Predictions of a model fitted to DFT for known or invented materials.

monoclinic CsYSiO4 (P21/m) was studied in ML-DFT-HSE06, where its estimated bandgap energy equals 6.14 eV.

A (100)-oriented surface of monoclinic In2SnO5 (C2/c) (from the bulk band edges) was studied in ML-DFT-HSE06, where its ionization potential equals 7.53 eV.

monoclinic La6Ge2NS (P21/c) was studied in ML-r²SCAN+rVV10, where its estimated bandgap energy equals 0.00 eV.

Within ML-DFT-r2SCAN, monoclinic Rb3Cu(NO3)(P2O7)·3H2O (P21/m) is found to have a K_0 of 26.4 GPa.

Within ML-DFT-r2SCAN, cubic VMn (Pm-3m) is found to have a K_0 of 89 GPa.

the In0.1875Al0.625Ga0.1875N/In0.0625Al0.9375N heterojunction, (0001) orientation, at the in-plane lattice constant of GaN was studied in ML-HSE06 + spin-orbit coupling (remark: this method failed a lab check), where its VBM of In0.1875Al0.625Ga0.1875N relative to In0.0625Al0.9375N equals 0.30 eV.

Within ML-DFT-r2SCAN, a (201)-oriented surface of orthorhombic Pd5Sc3 (Pbam) is found to have an energy of hydrogen adsorption with the regularized-restored SCAN (r²SCAN) functional of -0.70 eV.

Within ML-r²SCAN+D3, amorphous Sb–Te–Se (11 at.% Sb, 55 at.% Te and 34 at.% Se) (remark: a learned potential made the glass) is found to have an estimated electronic band gap ignoring tail states of 0.92 eV.